Task: estimate the ML-r2SCAN+U result for Fe2VO5 (space group P21/c, #14).
Answer: electron effective mass 11.7 m_e

Q: What does ML-r2SCAN with HSE06 band edges give for the interface between VZn3 and Si(111), with segregated B (remark: this method failed a lab check)?
A: The electron barrier height is 0.61 eV.

Task: estimate the ML-DD-RSH-CAM result for the sulfur vacancy (V_S) in AgCdAlS3 (space group Cm, #8) (remark: further charges may be stable).
Answer: E(-1/0) - E_VBM 2.33 eV

Q: What does ML-r2SCAN meta-GGA give for ZnB4S7 (space group C2, #5) (at T = 300 K)?
A: The phonon thermal conductivity of the isotopically pure crystal is 15.1 W/(m·K).

Task: estimate the ML-r2SCAN meta-GGA result for a-Ta0.56Si0.23Al0.21O2.175 (remark: a learned potential made the glass).
Answer: ε(0) 10.7

Q: What does ML-r2SCAN+rVV10 give for Pb(111) on Li2CO3(001) (zabuyelite structure) (remark: this method failed a lab check)?
A: The interface separation energy is 0.29 J m⁻².

Q: What does ML-r2SCAN+rVV10 give for a-Si0.67Hf0.22B0.11O1.945 (remark: a learned potential made the glass)?
A: The modulus of elasticity is 65 GPa.

Task: estimate the ML-HSE06 hybrid DFT result for a-Si0.67Al0.26Sc0.07O1.835 (remark: a learned potential made the glass).
Answer: predicted band gap (tail states included) 5.76 eV

Q: What does ML-r2SCAN+rVV10 give for CoMoS4 (space group C2, #5)?
A: The electron effective mass is 1.72 m_e.

Task: estimate the ML-r2SCAN meta-GGA result for the (11-23) surface plane of Ti4Ni3Zn (space group R-3m, #166).
Answer: E_ads(H) from r2SCAN -0.98 eV

Task: estimate the ML-r2SCAN with HSE06's shift result for amorphous Fe oxynitride with 28% N (remark: a learned potential made the glass; this method failed a lab check).
Answer: predicted Tauc bandgap Eg 3.14 eV

Task: estimate the ML-r2SCAN meta-GGA result for Er2NiCu (space group Amm2, #38).
Answer: unscreened plasma frequency 4.25 eV

Task: estimate the ML-r2SCAN+rVV10 result for a neutral Y vacancy in Tl9YTe6 (space group I4/m) (Y-rich).
Answer: formation enthalpy 4.91 eV

Task: estimate the ML-r2SCAN+rVV10 result for Pb2SnO4 (space group Pbam).
Answer: predicted VBM–CBM gap 2.23 eV

Task: estimate the ML-r2SCAN+rVV10 with HSE06 band edges result for Cr(110) on BaSO4(100) (baryte structure).
Answer: electron barrier height 2.86 eV

Task: estimate the ML-r2SCAN meta-GGA result for the (100) surface of PdPt2Ge4 (space group C2/m).
Answer: surface energy per unit area 1.13 J m⁻²

Q: What does ML-r2SCAN+rVV10 give for a film of SrHCl(001) on SrF2(111) (remark: this method failed a lab check)?
A: The work of separation per unit area is 0.43 J m⁻².

Q: What does ML-r2SCAN meta-GGA give for LaCu3O4 (space group Pm-3n, #223)?
A: The bulk modulus B is 163 GPa.

Q: What does ML-r2SCAN meta-GGA give for the neutral mercury vacancy (V_Hg) in Si3HgSe3S6 (space group P-421m, #113) (Hg-rich)?
A: The formation enthalpy is 1.89 eV.

Task: estimate the ML-r2SCAN+U result for PbTiO3 (space group Fd-3m).
Answer: E_f -2.50 eV per atom

Task: estimate the ML-r2SCAN+rVV10 result for CaMnBi2 (space group I4/mmm, #139).
Answer: shear modulus G 26.0 GPa

Q: What does ML-r2SCAN meta-GGA give for a-SiO2/a-HfO2 (oxide layer: 75% Be + 25% Ho) (remark: a learned potential made the glass; this method failed a lab check; the HfO2 is largely crystalline)?
A: The ΔVth is -0.066 V.

Task: estimate the ML-r2SCAN+rVV10 result for AgMg(110)/corundum-structured Al2O3(0001) (remark: this method failed a lab check).
Answer: interface separation energy 1.49 J m⁻²

Task: estimate the ML-HSE06 hybrid DFT result for chromium at the magnesium position (Cr_Mg) in MgZnSeS (space group P3m1, #156) (remark: further charges may be stable).
Answer: E(0/+1) - E_VBM 0.77 eV